Machine-learning estimates, not calculations

When Al on Si's site next to Au on Si's site in diamond cubic Si [Fd-3m] is calculated with ML-HSE06 (remark: shallow levels aren't counted), the (+/0) charge transition level below the CBM is 1.01 eV.

We ran ML-estimated HSE06 on Al on Zr's site next to a vacancy of Zr in monoclinic ZrO2 [P21/c] (remark: shallow levels aren't counted) and found that its (3-/5-) charge transition level below the CBM is 2.9 eV.

We ran ML-predicted HSE06 on K on Ga's site next to interstitial H in wurtzite GaN [P63mc] (remark: shallow levels aren't counted) and found that its (0/-) charge transition level below the CBM is 2.28 eV.

When the Li(i)-C(i) associate in monoclinic hafnium dioxide [P2_1/c] is calculated with ML-predicted HSE06 (remark: shallow levels aren't counted), the (2+/+) charge transition level below the CBM is 2.95 eV.

When In on La's site next to W on La's site in hexagonal La2O3 [P-3m1] is calculated with ML-HSE06 (remark: shallow levels aren't counted), the (0/-) charge transition level below the CBM is 0.86 eV.

When B on Si's site next to Mg on Si's site in 4H-SiC [P63mc] is calculated with ML-estimated HSE06 (remark: shallow levels aren't counted), the (+/0) charge transition level below the CBM is 3.01 eV.

When Na on Hf's site next to Ti on Zr's site in HfZrO4 [Pc] (an ordered alloy) is calculated with surrogate HSE06 (remark: shallow levels aren't counted), the (0/-) charge transition level below the CBM is 4.57 eV.

When the Si(Ga)-La(Ga) associate in monoclinic gallia is calculated with ML-estimated HSE06 (remark: shallow levels aren't counted), the (2+/+) charge transition level below the CBM is 3.85 eV.